IrPdGa2 (Pmc2_1) was studied in ML-r2SCAN, where its interband imaginary permittivity ε″ at 0.75 eV equals 34.
Within ML-r2SCAN+rVV10, Sr3GeO (Pm-3m) is found to have an interband imaginary permittivity ε″ at 0.75 eV of 8.
Within ML-r2SCAN, Ca2Ge2B5Ir3 (Pbcm) is found to have an interband imaginary permittivity ε″ at 0.75 eV of 17.
Ba4Rh2Ru5 (P2/m) was studied in ML-r2SCAN, where its interband imaginary permittivity ε″ at 0.75 eV equals 27.
Within ML-r2SCAN, Y8Ge9Mo3Ir6 (P4_2/mmc) is found to have an interband imaginary permittivity ε″ at 0.75 eV of 28.
Within ML-r2SCAN, LaPt5Ge3 (Cmc21) is found to have an interband imaginary permittivity ε″ at 0.75 eV of 43.
Within ML-r2SCAN, Cr2Be17 (R-3m) is found to have an interband imaginary permittivity ε″ at 0.75 eV of 37.
Within ML-r2SCAN, SrY16Bi8C3 (P4/mmm) is found to have an interband imaginary permittivity ε″ at 0.75 eV of 26.
Zr6ScNO3 (P4/mmm) was studied in ML-r2SCAN, where its interband imaginary permittivity ε″ at 0.75 eV equals 36.
Within ML-r2SCAN, ScTa8Ga2SnC4 (Immm) is found to have an interband imaginary permittivity ε″ at 0.75 eV of 41.
Ta7Zn25Fe15 (R-3m) was studied in ML-r2SCAN, where its interband imaginary permittivity ε″ at 0.75 eV equals 57.
Zr2NiIn (P4/mmm) was studied in ML-r2SCAN, where its interband imaginary permittivity ε″ at 0.75 eV equals 47.